compound, symmetry, system, theory, E_f (close antisite pair) [eV]
RhTiBO5, No. 144, "B–Ti antisite pair, charge: 0", ML-DFT-r2SCAN, 1.9
NbIrTe5, Cmcm, "Ir and Te on each other's sites, charge: 0", ML-DFT-r2SCAN, 2.7
NiPd6Pt2, No. 12, "Pt–Ni antisite pair, charge: 0", ML-DFT-r2SCAN, 0.0
Hf2GeSi3, No. 20, "Ge–Si antisite pair, charge: 0", ML-DFT-r2SCAN, 0.0
Fe2CoNi3, P4/mmm, "Co and Ni on each other's sites, charge: 0", ML-DFT-r2SCAN, 0.0
ZnSnSb2, No. 122, "Sn–Zn antisite pair, charge: 0", ML-r2SCAN+rVV10, 0.6
Au4Si, No. 20, "Au–Si antisite pair, charge: 0", ML-DFT-r2SCAN, 1.0
BiSb3Se6, No. 166, "Bi–Sb antisite pair, charge: 0", ML-r2SCAN+rVV10, 0.0